Every entry in this file is a machine-learned estimate of what the listed functional would return, not a calculated or measured result. Some random noise has been added.

Checked the estimated HSE06 association energy (energy released on pairing, with all species neutral) for the first-neighbour pair formed by substitutional S on the Ge site and an extra Na atom between lattice sites in SiGe, ordered as zinc blende (the real alloy is random) and got 0.8 eV.
If you need the total complex binding energy (summed formation energies of the neutral constituents minus that of the neutral cluster) for a vacant site bordered by one In and two Si in substitutional positions in Ge (Fd-3m), estimated HSE06 gives 1.2 eV.
Estimated HSE06 binding energy (energy released when two neutral defects form a neutral pair) for the Pt interstitial and one Ru atom in an interstitial position on neighbouring sites in SiGe, ordered as zinc blende (the real alloy is random): 1.0 eV.
Property: trapping energy (energy released when the neutral cluster binds one more neutral interstitial); system: a single Ta interstitial trapped by a vacancy with four Be on neighbouring lattice sites in silicon; estimated HSE06 value: about 2.7 eV.
For reference, the estimated HSE06 binding energy (neutral pair relative to its separate neutral parts, positive if bound) for the first-neighbour pair formed by the Ta_Si substitutional defect and substitutional Ru in silicon is 2.6 eV.
For the pair binding energy (neutral charge states, negative if unbound) of W at a site normally held by Ge paired with the Pd-on-Ge substitution at nearest-neighbour distance in SiGe (F-43m), estimated HSE06 yields 0.8 eV.
Evaluating the stepwise interstitial binding energy for the complex formed when one Cl atom in an interstitial position joins the SnV complex in Si (remark: all defects neutral) with estimated HSE06 gives 2.9 eV.
According to estimated HSE06, the full dissociation energy (cost of separating the cluster into a vacancy and individual dopants, all neutral) for the vacancy-dopant cluster Bi3AsV in Ge (Fd-3m) equals 6.21 eV.
In the case of Si containing one O atom in place of a host Si atom and an extra Au atom between lattice sites as nearest neighbours, the neutral-state binding energy from estimated HSE06 is 2.9 eV.
Method: estimated HSE06; property: binding energy (cost of moving the two defects far apart, all species neutral); structure: Co substituting for Si as a nearest neighbour of the Sc_i defect in SiGe; value: 2.2 eV.
For the defect binding energy (pair and separate parts all uncharged, positive means bound) of SiGe, ordered as zinc blende (the real alloy is random) containing an interstitial N atom and the Zr_Ge substitutional defect as nearest neighbours, estimated HSE06 yields 2.35 eV.
For the nearest-neighbour pair of As substituting for Si and one S atom in an interstitial position in silicon (remark: all defects neutral), estimated HSE06 gives the defect-defect binding energy as 0.82 eV.
